single-layer SnS2 on a PtTe2 electrode by ML-r²SCAN+rVV10 → unrelaxed work of separation 0.26 J/m²